formula & symmetry & method & result \\
\hline
CuNbMgP₃O₁₂ & No. 14 & ML-r²SCAN & lattice vibrational free energy at 1000 K -148 meV per atom \\
Al₁₅CrC₁₂ & No. 160 & ML-r²SCAN & universal anisotropic index 0.206 \\
AgInFr₂Br₆ & No. 225 & ML-r2SCAN shifted to the HSE06 gap & V-number 13.6 \\
F₁₂Fe₅In & No. 71 & ML-r²SCAN & ε_2 at 1 eV excluding the intraband (Drude) term 0.143 \\
ZnAg₂SiO₂Se₂ & No. 42 & ML-r²SCAN & maximum g_33 over all directions 88 mV m/N \\
Fe₂BaCsSi₈ & No. 12 & ML-r2SCAN+U+rVV10 & net magnetization 0.005 T \\
CrLuOS₂ & No. 12 & ML-r²SCAN & integrated intensity of the strongest infrared absorption band 746 km/mol \\
Al₂P₂Se₆ & No. 146 & ML-r2SCAN+rVV10 and r2SCAN & maximum thickness-shear-mode (TSM) coupling coefficient k² 1.5 % \\